Approximate values from a learned model for real and hypothetical materials (not simulated directly).

ML-hybrid DFT (HSE06) run on Ta2SrK2O7 in I4/mmm, point defect Ta_{i} (remark: further charges may be stable) finished: acceptor ionization energy (0/−1) = 3.97 eV
ML-r2SCAN+rVV10 with HSE06 band edges run on InAsS3 in Pnma, point defect In_{As} (remark: further charges may be stable) finished: acceptor ionization energy (0/−1) = 1.62 eV
ML-hybrid DFT (HSE06) run on ZnSr2Se3 in Pnma, point defect Zn_{Sr} (remark: further charges may be stable) finished: acceptor ionization energy (0/−1) = 2.39 eV
ML-r2SCAN with HSE06 band edges run on TlHP2O7 in P2_1/c, point defect Pb_{Tl} (remark: further charges may be stable) finished: acceptor ionization energy (0/−1) = 2.28 eV